Machine-learning estimates, not calculations

estimated HSE06 run on β-Ga2O3, C_O-Mo_Ga pair (remark: shallow levels aren't counted) finished: E(+6/+5) − E_VBM = 1.28 eV